Formula  Method  Remark  Valence offset (film less substrate) [eV]
P6₃/mmc MoTe₂(0001) with a P3̄1m BaSb₂O₆(112̄0) overlayer, coincidence cell 2  ML-r2SCAN+rVV10 with HSE06 band edges  -  -3.26
I4₁/amd ThCl₄(101) with a F4̄3m InP(100) overlayer  ML-r2SCAN+rVV10 with HSE06 band edges  -  3.09
P4/nmm LaOF(001) with a F4̄3m BeSe(111)A overlayer  ML-r2SCAN+rVV10 with HSE06 band edges  -  2.06
F4̄3m AlP(110) with a P4̄2₁m BaS₃(001) overlayer  ML-r2SCAN+rVV10 with HSE06 band edges  -  -0.21
P4/n SrBr₂(001) with a C2/c Li₃TaO₄(001) overlayer  ML-r2SCAN+rVV10 with HSE06 band edges  -  -1.08
I4̄2m Cu₂CdGeSe₄(001) with a Fm3̄m BaS(100) overlayer  ML-r2SCAN+rVV10 with HSE06 band edges  -  -0.92
F4̄3m ZnTe(100) with a Fm3̄m CaSe(100) overlayer  ML-r2SCAN+rVV10 with HSE06 band edges  -  -1.10
Fm-3m SnF3(110) on Pm-3m CsPbCl3(100)  ML-r2SCAN+rVV10 with HSE06 band edges  -  -2.37
Cmcm InPO4(011) on I-42d CuInS2(110)  ML-r2SCAN+rVV10 with HSE06 band edges  -  -2.58
R3̄ ZnGeO₃(0001) with an I4̄2d AgAlTe₂(101) overlayer  ML-r2SCAN+rVV10 with HSE06 band edges  -  2.75
C2/m BaBiO₃(201̄) with a F4̄3m LiZnN(110) overlayer  ML-r2SCAN+rVV10 with HSE06 band edges  -  0.14
Fm-3m MnSe(100) on P2/c GdTaO4(001)  ML-r2SCAN+rVV10 with HSE06 band edges  4f levels left out  3.68
R3̄c AlF₃(112̄0) with a Fm3̄m CsH(110) overlayer, coincidence cell 2  ML-r2SCAN+rVV10 with HSE06 band edges  -  7.04
P63mc PbI2(0001) [4H polytype] on R-3m RbLaO2(10-14)  ML-r2SCAN+rVV10 with HSE06 band edges  -  -1.56
I4/mmm BaO₂(001) with a R3̄m YOF(0001) overlayer  ML-r2SCAN+rVV10 with HSE06 band edges  -  -1.55
Fm3̄m Li₂S(110) with an Ia3̄ Gd₂O₃(110) overlayer, coincidence cell 3  ML-r2SCAN+rVV10 with HSE06 band edges  4f levels left out  -1.38
C2/m Ga₄GeO₈(201̄) with an I4/m Ga₂Te₅(100) overlayer  ML-r2SCAN+rVV10 with HSE06 band edges  -  3.58
F4̄3m GaAs(111)A with a Cm AlGa₃N₄(010) [wurtzite (11-20)] overlayer, coincidence cell 2  ML-r2SCAN+rVV10 with HSE06 band edges  -  -1.72
P3̄m1 CaZn₂P₂(0001) with a C2/m As₂Te₃(001) overlayer  ML-r2SCAN+rVV10 with HSE06 band edges  -  -0.29
P4₁2₁2 SiO₂(001) with a Fm3̄m MgS(100) overlayer  ML-r2SCAN+rVV10 with HSE06 band edges  -  2.52
Fm-3m LiF(100) on Aem2 Bi2TeO5(100)  ML-r2SCAN+rVV10 with HSE06 band edges  -  -3.13
I4/mmm Sr₄As₂O(001) with a Fm3̄m YN(100) overlayer  ML-r2SCAN+rVV10 with HSE06 band edges  -  -0.30
Pm3̄m SrTiO₃(110) with a Pm3̄m KHgF₃(110) overlayer  ML-r2SCAN+rVV10 with HSE06 band edges  -  -0.62
R3̄m RbTmO₂(0001) with a Pmn2₁ Cu₂CdGeS₄(010) overlayer, coincidence cell 4  ML-r2SCAN+rVV10 with HSE06 band edges  4f levels left out  -1.08
I4̄2m Cu₂CdGeTe₄(110) with a Fm3̄m BaO(100) overlayer  ML-r2SCAN+rVV10 with HSE06 band edges  -  -1.06
Pm3̄m RbGeI₃(110) with a F4̄3m ZnS(110) overlayer  ML-r2SCAN+rVV10 with HSE06 band edges  -  -1.52
Fm3̄m SrTe(100) with a P6₃/mmc Li₃P(101̄1) overlayer  ML-r2SCAN+rVV10 with HSE06 band edges  -  0.66
R-3c AlF3(10-11) on Pm-3m BaSnO3(100)  ML-r2SCAN+rVV10 with HSE06 band edges  -  -4.31
I4̄2d CuGaSe₂(101) with a P6₃mc ZnO(101̄0) overlayer  ML-r2SCAN+rVV10 with HSE06 band edges  -  -1.68
F-43m AlP(110) on Fm-3m SrF2(111)  ML-r2SCAN+rVV10 with HSE06 band edges  -  5.43
Ia3̄ Sc₂O₃(110) with a P2₁/c Ag₂SiS₃(001) overlayer  ML-r2SCAN+rVV10 with HSE06 band edges  -  1.45
Pnnm PtO₂(110) with a Fm3̄m GeTe(110) overlayer  ML-r2SCAN+rVV10 with HSE06 band edges  -  1.32